Calculated results with some random noise added

{"formula": "2H-aluminum nitride", "case": "zinc–magnesium complex (Zn_Al–Mg_Al)", "xc": "approximate HSE", "(0/-1) level relative to the valence band maximum [eV]": 0.94}
{"formula": "ZnTe", "sg": "F-43m", "case": "Sn migration by the interstitial mechanism, zinc-blende, charge 0", "xc": "approximate r²SCAN", "migration barrier in all three dimensions [eV]": 0.29}
{"formula": "HfO2", "sg": "Pca21", "case": "C on O's site next to interstitial H", "xc": "approximate HSE", "(+1/-1) level relative to the valence band maximum [eV]": 2.88}
{"formula": "zinc blende indium(III) phosphide", "sg": "No. 216", "case": "vacancy–carbon complex (V_P–C_P)", "xc": "approximate HSE", "Eb ((C_P-V_P)^{+2} formed from C_P^{-1} + V_P^{+3}, > 0 is attractive) [eV]": 0.91}
{"formula": "wurtzite zinc(II) oxide", "sg": "No. 186", "case": "tin–sulfur complex (Sn_Zn–S_O)", "xc": "approximate HSE", "(+2/0) level relative to the valence band maximum [eV]": 2.19}
{"formula": "ZB gallium(III) arsenide", "case": "vacancy–indium complex (V_Ga–In_Ga)", "xc": "approximate HSE", "remark": "In_Ga–v_Ga can rearrange into a lower defect; v_Ga can rearrange into a lower defect", "Eb (n-type limit, EF = Ec, > 0 is attractive) [eV]": 0.22}
{"formula": "rhombohedral lithium tantalate", "case": "diffusion of interstitial fluorine, 1+ charge state", "xc": "approximate r²SCAN", "remark": "The r2SCAN search in 80 sites also met a path whose top is at only about 2.2 eV; At the highest saddle the closed shell isn't the lowest electronic state", "migration barrier in all three dimensions [eV]": 2.77}
{"formula": "bixbyite indium(III) oxide", "case": "nitrogen–hafnium complex (N_O–Hf_In)", "xc": "approximate HSE", "Eb ((Hf_In-N_O)^{+2} formed from Hf_In^{+1} + N_O^{+1}, > 0 is attractive) [eV]": -0.14}
{"formula": "bixbyite yttria", "case": "diffusion of interstitial vanadium, 2+ charge state, unpaired electrons: 3", "xc": "approximate r²SCAN", "migration barrier in all three dimensions [eV]": 2.17}
{"formula": "zinc blende ZnS", "case": "diffusion of interstitial hydrogen, 1- charge state", "xc": "approximate HSE", "migration barrier in all three dimensions [eV]": 0.73}
{"formula": "rutile titania", "case": "vacancy–gallium complex (V_O–Ga_Ti)", "xc": "approximate HSE", "remark": "sensitive to the host's soft mode", "Eb ((Ga_Ti-V_O)^{+1} formed from Ga_Ti^{-1} + V_O^{+2}, > 0 is attractive) [eV]": 0.28}
{"formula": "zinc-blende SiGe", "sg": "F-43m", "case": "Sn on Ge's site next to Sn on Ge's site, an ordered alloy", "xc": "approximate HSE", "remark": "Sn_Ge–Sn_Ge(0) can rearrange into a lower defect; Sn_Ge(0) can rearrange into a lower defect", "Eb (neutral defects, > 0 is attractive) [eV]": -0.42}